Task: estimate the ML-r2SCAN+rVV10, averaged at 300 K result for cubic AgTa$_2$KBr$_6$F$_6$ (Fm$\bar{3}$m, no. 225).
Answer: mean hole mass 2.95 mₑ

Q: What does ML-DFT-r2SCAN give for monoclinic MnLi$_4$TeSe$_2$ (Pc, no. 7)?
A: The predicted band gap is 2.65 eV.

Q: What does ML-r2SCAN with hybrid band edges give for Ga$_{0.7}$Hf$_{0.3}$O$_{1.65}$ in contact with Si$_3$Ge (remark: a learned potential made the glass; this method failed a lab check)?
A: The electron barrier is 0.38 eV.

Task: estimate the ML-DFT-r2SCAN result for a Nb$_3$Hf gate on ZrO$_2$, with 7 interfacial O atoms per nm² (remark: a learned potential made the glass).
Answer: unrelaxed work of separation 3.17 J/m²

Q: What does ML-DFT-PBEsol give for tetragonal Tl$_2$Ti$_2$SrO (P4/mmm, no. 123)?
A: The predicted band gap is 0.00 eV.

Q: What does ML-r2SCAN with HSE06 band edges give for TiS in contact with SiGe(001) (remark: this method failed a lab check)?
A: The electron barrier is 0.68 eV.

Task: estimate the ML-HSE06+SOC result for an AlN/In$_{0.3125}$Al$_{0.5625}$Ga$_{0.125}$N heterostructure on a (0001) ZnO substrate (remark: this method failed a lab check).
Answer: hole barrier from the first layer into the second -0.40 eV

Q: What does an ML model of the study of adsorption in HSE06 (starting from r2SCAN's structures) give for cubic Sn$_2$MgGe (110) (Fm$\bar{3}$m, no. 225)?
A: The adsorption energy of O by HSE06 is -0.31 eV.

Task: estimate the ML-DFT-r2SCAN result for rhombohedral Ir$_2$Ca$_3$S$_9$ (R$\bar{3}$c, no. 167).
Answer: formation energy -1.08 eV/atom

Q: What does ML-r2SCAN+rVV10 give for TaIn3Pd2Se8F8 (Cmcm)?
A: The predicted band gap is 0.43 eV.

Task: estimate the ML-DFT-r2SCAN result for a Ga$_3$Zn gate on HfO$_2$ (remark: a learned potential made the glass; this method failed a lab check).
Answer: effective work function 3.84 eV

Q: What does ML-r2SCAN+rVV10 give for Pd(111) deposited on Sc-terminated aluminium diboride-type ScB$_2$(11$\bar{2}$1) (remark: this method failed a lab check)?
A: The work of separation is 3.64 J/m².

Q: What does ML-DFT-HSE06 give for cubic PtRu$_4$PdZn$_2$ (P$\bar{4}$3m, no. 215)?
A: The predicted band gap is 0.00 eV.

Task: estimate the ML-r2SCAN+rVV10 result for a dilute Zr solute in rhombohedral bismuth (R$\bar{3}$m, no. 166).
Answer: heat of solution from its element 0.82 eV

Q: What does ML-r2SCAN+rVV10 give for orthorhombic Sn$_4$Cu$_7$Cd$_4$CsSe$_{16}$ (Pmn2$_1$, no. 31)?
A: The mean lattice thermal conductivity with one isotope of each element at 300 K by the Boltzmann equation in r2SCAN is 1.28 W/(m K).

Task: estimate the ML-DFT-r2SCAN result for Sc4Rh3Ir (Pmmm).
Answer: predicted band gap 0.00 eV

Task: estimate the ML-r2SCAN+rVV10 result for monoclinic LiGeSbTe$_3$ (Cm, no. 8).
Answer: predicted band gap 0.48 eV

Task: estimate the ML-DFT-HSE06 result for rhombohedral RbCdAs$_3$O$_6$ (R3, no. 146).
Answer: electronic permittivity 3.23

Q: What does ML-DFT-r2SCAN give for tetragonal Nb$_2$CuLaO$_7$F (101) (P4/mmm, no. 123)?
A: The surface energy is 0.83 J/m2.

Task: estimate the ML-r2SCAN+rVV10 with HSE06 band edges result for 1L phosphorene/NbSe$_2$ (remark: this method failed a lab check).
Answer: electron barrier 1.33 eV

Task: estimate the ML-DFT-r2SCAN result for a-Ge–Sb–Se (29 at.% Ge, 10 at.% Sb and 61 at.% Se) (remark: a learned potential made the glass).
Answer: static dielectric constant 13.6

Task: estimate the ML-r2SCAN+rVV10 result for cubic NaF(100) on top of cubic SrTl(111) (remark: this method failed a lab check).
Answer: work of separation 0.45 J/m²

Q: What does ML-r2SCAN with HSE06 band edges give for MgIn in contact with 4H-SiC(000$\bar{1}$) (remark: this method failed a lab check)?
A: The electron barrier is 1.96 eV.

Task: estimate the ML-DFT-r2SCAN result for tetragonal ordered Cu$_2$Cd$_{0.5}$Zn$_{0.5}$GeO$_4$ (100) (P4$_2$/nmc, no. 137).
Answer: surface energy 0.79 J/m2